Estimated by a model fitted to DFT

hexagonal WN(0001)/fcc Ni(111) junction; ML-r2SCAN+rVV10; W$_{sep}$: 5.53 J/m^2
fcc Au(100)/bcc Mo(110) junction; ML-r2SCAN+rVV10; W$_{sep}$: 3.76 J/m^2
Pmc21 ScAlN2(100) [wurtzite (11-20)] on Pna21 ZnCl2(110); ML-r2SCAN+rVV10; W$_{sep}$: 1.27 J/m^2
Fm-3m Ag(111) on P213 RhSi(111); ML-r2SCAN+rVV10; W$_{sep}$: 2.36 J/m^2
film of Pt(001) on VN(110); ML-r2SCAN+rVV10 (remark: this method has passed no lab check, and failed one on pairs that react); W$_{sep}$: 3.53 J/m^2
film of Pt$_3$Sn(111) on Nb$_2$C(0001); ML-r2SCAN+rVV10 (remark: this method has passed no lab check, and failed one on pairs that react); W$_{sep}$: 4.78 J/m^2
C49 ZrSi$_2$(010)/hexagonal NbN(10$\bar{1}$1) junction; ML-r2SCAN+rVV10; W$_{sep}$: 4.26 J/m^2
hexagonal NdGa$_2$(0001)/Ruddlesden-Popper Ba$_2$ZrS$_4$(001) junction; ML-r2SCAN+rVV10 (remark: this method failed a lab check: work of separation); W$_{sep}$: 1.34 J/m^2
cubic Laves phase PrPt$_2$(100)/orthorhombic CaZrO$_3$(100) junction; ML-r2SCAN+rVV10 (remark: this method failed a lab check: work of separation); W$_{sep}$: 1.92 J/m^2
tetragonal Nb$_4$N$_5$(100)/tetragonal TaAs(101) junction; ML-r2SCAN+rVV10; W$_{sep}$: 2.05 J/m^2
K2PtCl4 (001)/Rb2SnCl6 (100) junction; ML-r2SCAN+rVV10; W$_{sep}$: 0.55 J/m^2
R-3m TlBiTe2(01-12) on P3121 BeF2(10-11); ML-r2SCAN+rVV10; W$_{sep}$: 0.41 J/m^2
Fm-3m Au(100) on Fm-3m Fe3Al(110); ML-r2SCAN+rVV10; W$_{sep}$: 3.61 J/m^2
cubic ZrOS(100)/cubic SrTiO$_3$(100) junction; ML-r2SCAN+rVV10; W$_{sep}$: 2.4 J/m^2
Pm-3m Ti3AlN(100) on F-43m GaAs(110); ML-r2SCAN+rVV10 (remark: this method failed a lab check: work of separation); W$_{sep}$: 1.72 J/m^2
tetragonal WSi$_2$(110)/orthorhombic ZrPtGe(001) junction; ML-r2SCAN+rVV10; W$_{sep}$: 3.65 J/m^2
cubic ThN(100)/cubic CdS(100) junction; ML-r2SCAN+rVV10 (remark: this method failed a lab check: work of separation); W$_{sep}$: 1.56 J/m^2
Pm-3m FeNi3(100) on F-43m CuI(110); ML-r2SCAN+rVV10 (remark: this method failed a lab check: work of separation); W$_{sep}$: 1.54 J/m^2
cubic TaN(100)/cubic SrHg(110) junction; ML-r2SCAN+rVV10; W$_{sep}$: 1.31 J/m^2
Pm-3m LaB6(111) on Pm-3m PdCu3(111); ML-r2SCAN+rVV10; W$_{sep}$: 2.27 J/m^2
orthorhombic VB(010)/L12 VRh$_3$(100) junction; ML-r2SCAN+rVV10; W$_{sep}$: 5.89 J/m^2
rhombohedral Ti$_5$Al$_2$C$_3$(0001)/orthorhombic Ru$_2$Si(001) junction; ML-r2SCAN+rVV10; W$_{sep}$: 4.98 J/m^2
tetragonal BaCu$_2$O$_2$(001)/orthorhombic OsP$_2$(101) junction; ML-r2SCAN+rVV10; W$_{sep}$: 1.39 J/m^2
tetragonal TiAl(001)/orthorhombic CaZrO$_3$(001) junction; ML-r2SCAN+rVV10 (remark: this method failed a lab check: work of separation); W$_{sep}$: 2.25 J/m^2